| Crystal | Symmetry | System | Functional | Remark | Result |
|---|---|---|---|---|---|
| monoclinic Tl2HgSnTe2S2 | C2, monoclinic | thallium-site vacancy | ML-r2SCAN+rVV10 with HSE06 band edges | further charges may be stable | (0/−) defect level above the top of the valence band 0.02 eV |
| BaTiO3 (010) [Amm2] on a LaAlO3 (110) [Pm-3m] substrate, fit 2 | - | - | ML-r2SCAN+rVV10 with HSE06 band edges | - | valence-band edge of BaTiO3 above that of LaAlO3 -0.11 eV |
| amorphous Li20Al18.6Si7.9O53.6 | - | - | ML-r2SCAN meta-GGA | a learned potential made the glass | dielectric constant κ (static) 7.22 |
| MgAuZn4 | Cmcm | Mg migration by the interstitial mechanism, path: the easiest | ML-r2SCAN on a learned potential's paths | - | migration barrier 0.26 eV |
| amorphous Si49Al37Sr14 oxynitride with 41% N | - | - | ML-r2SCAN+rVV10 | a learned potential made the glass | energy of formation -2.31 eV atom⁻¹ |
| ScAu2Ga | Amm2 | (001) surface | ML-r2SCAN meta-GGA | - | work function φ 4.38 eV |
| KFeMoO5 | Pnna | - | ML-r2SCAN meta-GGA | - | optical permittivity ε_opt 3.54 |
| cubic MnRuRhGa | F-43m, cubic | - | ML-r2SCAN meta-GGA | - | Drude plasma frequency 3.59 eV |